Surrogate-model predictions

Calculations on the Ga_O-Na_i pair in alpha-quartz SiO2 in P3221 with ML-predicted HSE06 (remark: shallow levels aren't counted) yield a location of ε(+3/+2) above the valence band edge of 1.37 eV. With ML-estimated HSE06, we obtain for Be occupying one Hf site and substitutional In on the Hf site side by side in monoclinic HfO2 in P21/c a defect-pair binding energy for Be_Hf(+1) + In_Hf(-1) → Be_Hf–In_Hf(0) of 1.11 eV.